monoclinic Sc<sub>3</sub>O<sub>2</sub>S<sub>2</sub> in C2/m; ML-r2SCAN+rVV10; shear modulus: 63 GPa
monoclinic BaAgPuO<sub>5</sub> (barium silver plutonium oxide) in C2/c; ML-r2SCAN+U; shear modulus: 20.0 GPa
tetragonal Pd<sub>2</sub>HfO<sub>6</sub> (palladium hafnium oxide) in P4; ML-r2SCAN+rVV10; shear modulus: 72 GPa
hexagonal Nb<sub>18</sub>SnGe<sub>2</sub>PdPt<sub>2</sub> in P-6m2; ML-DFT (r2SCAN); shear modulus: 70 GPa
tetragonal Hg<sub>3</sub>ZnS<sub>4</sub> (mercury zinc sulfide) in I-42m; ML-DFT (r2SCAN); shear modulus: 18.2 GPa
Sc2Fe2Ni11P3 in P1; ML-DFT (r2SCAN); shear modulus: 72 GPa
Ca3 Ce1 Se8 Sr3 in Fm-3m; ML-r2SCAN+rVV10; shear modulus: 25.9 GPa
hexagonal La<sub>2</sub>Ni<sub>2</sub>Te (lanthanum nickel telluride) in P6<sub>3</sub>/mmc; ML-r2SCAN+rVV10; shear modulus: 24.9 GPa
orthorhombic Li<sub>2</sub>MgSiSe<sub>4</sub> in Pmn2<sub>1</sub>; ML-r2SCAN+rVV10; shear modulus: 14.8 GPa
Dy3Hf5SnC3 in Pm-3m; ML-DFT (r2SCAN); shear modulus: 87 GPa
Pt6ZnAl in P4/mmm; ML-DFT (r2SCAN); shear modulus: 86 GPa
cubic Nb<sub>2</sub>CrOs intermetallic in F-43m; ML-DFT (r2SCAN); shear modulus: 105 GPa
orthorhombic Ti<sub>5</sub>Al<sub>11</sub>Pd<sub>2</sub> intermetallic in Imma; ML-DFT (r2SCAN); shear modulus: 83 GPa
cubic MgTi<sub>2</sub>Ta intermetallic in Fd-3m; ML-DFT (r2SCAN); shear modulus: 37.0 GPa
BaY2Hf4Se12 in P-31m; ML-r2SCAN+rVV10; shear modulus: 19.1 GPa
orthorhombic CaP<sub>2</sub>O<sub>5</sub> in Pmmn; ML-DFT (r2SCAN); shear modulus: 29.6 GPa
ScCo2Si in P6222; ML-DFT (r2SCAN); shear modulus: 71 GPa
rhombohedral SrCaTe<sub>2</sub> (strontium calcium telluride) in R-3m; ML-r2SCAN+rVV10; shear modulus: 24.7 GPa
monoclinic CuSO<sub>4</sub> in P2<sub>1</sub>/m; ML-DFT (r2SCAN); shear modulus: 26.4 GPa
Y4MgSe5 in I4/m; ML-DFT (r2SCAN); shear modulus: 37.0 GPa
monoclinic Sr<sub>3</sub>HfAl<sub>3</sub> intermetallic in C2/m; ML-r2SCAN+rVV10; shear modulus: 20.0 GPa
monoclinic ZrPt<sub>3</sub>Zn<sub>9</sub> intermetallic in C2/m; ML-DFT (r2SCAN); shear modulus: 56 GPa
orthorhombic ZrNi<sub>2</sub>B<sub>2</sub> (zirconium nickel boride) in Cmc2<sub>1</sub>; ML-DFT (PBEsol); shear modulus: 127 GPa
orthorhombic U<sub>2</sub>ReB<sub>14</sub>IrW<sub>3</sub> in Cmmm; ML-DFT (r2SCAN); shear modulus: 212 GPa